O14Si4SrTa2(11-1) slab (Cm); ML-r²SCAN; surface energy σ 1.33 J/m^2
BaNi3Sn2 (P63/mmc), neutral vacancy on the Ni sublattice (V_Ni), under nickel-rich conditions; ML-r²SCAN; defect formation energy 0.41 eV